Machine-learning estimates, not calculations

{"compound": "P6̄m2 WN(0001) on Amm2 BaTiO₃(100)", "method": "surrogate r2SCAN+rVV10", "remark": "this method failed a lab check: work of separation", "interfacial work of separation [J m⁻²]": 2.9}
{"compound": "I4/mcm Ta₅Si₃(110) on Fm3̄m ScSe(100)", "method": "surrogate r2SCAN+rVV10", "interfacial work of separation [J m⁻²]": 2}
{"compound": "Fm3̄m Ca(111) on P3̄m1 Mg₃Sb₂(101̄1)", "method": "surrogate r2SCAN+rVV10", "remark": "this method failed a lab check: work of separation", "interfacial work of separation [J m⁻²]": 1.1}
{"compound": "Ca(111) on La2SiO5(−101) (X1 oxyorthosilicate structure)", "method": "surrogate r2SCAN+rVV10", "remark": "this method failed a lab check: a work of adhesion's change between two substrates", "interfacial work of separation [J m⁻²]": 1}
{"compound": "Fm3̄m K₂O(110) on Pnma PrScO₃(100)", "method": "surrogate r2SCAN+rVV10", "interfacial work of separation [J m⁻²]": 1}
{"compound": "Fd3̄m Pd₁₃Te₃(111) on Cmcm TaB(001)", "method": "surrogate r2SCAN+rVV10", "interfacial work of separation [J m⁻²]": 4.5}
{"compound": "P63/mmc C(0001) on F-43m SiC(110)", "method": "surrogate r2SCAN+rVV10", "remark": "this method failed a lab check: work of separation", "interfacial work of separation [J m⁻²]": 0.4}
{"compound": "P6₃/mmc Tb(0001) on Fm3̄m ScS(100)", "method": "surrogate r2SCAN+rVV10", "interfacial work of separation [J m⁻²]": 1.6}
{"compound": "Pm3̄m ZrRu(110) on C2/m Ta₂Te₃(201̄)", "method": "surrogate r2SCAN+rVV10", "interfacial work of separation [J m⁻²]": 1.5}
{"compound": "P6/mmm YSi₂(112̄0) on Cmc2₁ Cs₂Se₃(110)", "method": "surrogate r2SCAN+rVV10", "remark": "this method failed a lab check: work of separation", "interfacial work of separation [J m⁻²]": 0.8}
{"compound": "Pm-3m PrMg(110) on I-42d CaGeN2(110)", "method": "surrogate r2SCAN+rVV10", "remark": "this method failed a lab check: work of separation", "interfacial work of separation [J m⁻²]": 2.1}
{"compound": "Fdd2 Y3Ge5(010) on F-43m BAs(111)A", "method": "surrogate r2SCAN+rVV10", "remark": "this method failed a lab check: work of separation", "interfacial work of separation [J m⁻²]": 1.7}
{"compound": "P6₃/mmc Ru(0001) on I222 Ag₂BaSnS₄(001)", "method": "surrogate r2SCAN+rVV10", "remark": "this method failed a lab check: work of separation", "interfacial work of separation [J m⁻²]": 2.3}
{"compound": "P3̄m1 HfS₂(0001) on R3̄ CaSnO₃(011̄2)", "method": "surrogate r2SCAN+rVV10", "interfacial work of separation [J m⁻²]": 0.4}
{"compound": "P4/mmm MnPt(001) on Pm3̄m LaCd(110)", "method": "surrogate r2SCAN+rVV10", "interfacial work of separation [J m⁻²]": 2.8}
{"compound": "Pca2₁ ZrO₂(100) on P3̄m1 CaMg₂As₂(0001)", "method": "surrogate r2SCAN+rVV10", "interfacial work of separation [J m⁻²]": 1.5}